| Crystal | Space group | System | Method | Result |
|---|---|---|---|---|
| cubic YSbO4 | P213 | at 300 K | ML-r²SCAN | k_L (no isotope scattering) 2.80 W/m·K |
| Ga4Te3 | Pnnm | at 300 K | ML-r²SCAN+rVV10 | k_L (no isotope scattering) 1.09 W/m·K |
| trigonal La2Ta2TiSnO12 | P312 | at 300 K | ML-r²SCAN | k_L (no isotope scattering) 2.90 W/m·K |
| monoclinic SrNi6HgO8 | Pm | at 300 K | ML-r²SCAN | k_L (no isotope scattering) 3.8 W/m·K |
| orthorhombic ZrGa4Si3Au4O20 | Cmmm | - | ML-r²SCAN | mean κ_lat at room temperature with no phonon–isotope scattering (r2SCAN phonon BTE) 9.9 W/m·K |
| cubic Cd3BeSe4 | P-43m | - | ML-r²SCAN | mean κ_lat at room temperature with no phonon–isotope scattering (r2SCAN phonon BTE) 5.5 W/m·K |
| monoclinic BaAg(PO3)2 | C2/c | at 300 K | ML-r²SCAN | k_L (no isotope scattering) 1.37 W/m·K |
| rhombohedral Zn2ScO2N | R3m | temperature: 300 | ML-r²SCAN | mean κ_lat at room temperature with no phonon–isotope scattering (r2SCAN phonon BTE) 23.2 W/m·K |
| monoclinic AgSe2 | P21/c | - | ML-r²SCAN+rVV10 | mean κ_lat at room temperature with no phonon–isotope scattering (r2SCAN phonon BTE) 0.61 W/m·K |
| monoclinic Mg2Te3 | C2/m | - | ML-r²SCAN | mean κ_lat at room temperature with no phonon–isotope scattering (r2SCAN phonon BTE) 1.25 W/m·K |
| monoclinic CsTi2F7 | P2/c | at 300 K | ML-r²SCAN+U+rVV10 | k_L (no isotope scattering) 1.72 W/m·K |
| orthorhombic CsDySb2Se5 | Pnma | at 300 K | ML-r²SCAN+rVV10 | k_L (no isotope scattering) 0.77 W/m·K |
| chondrodite Mg5Si2O8F2 | - | at 300 K | ML-r²SCAN | k_L (no isotope scattering) 9.4 W/m·K |
| tetragonal La2O2Te | I4/mmm | - | ML-r²SCAN+rVV10 | mean κ_lat at room temperature with no phonon–isotope scattering (r2SCAN phonon BTE) 8.0 W/m·K |
| rhombohedral Sr6BiRh(BO3)6 | R-3 | at 300 K | ML-r²SCAN+U | k_L (no isotope scattering) 1.52 W/m·K |
| monoclinic SnSeS | P21/c | - | ML-r²SCAN+D4 | mean κ_lat at room temperature with no phonon–isotope scattering (r2SCAN phonon BTE) 1.29 W/m·K |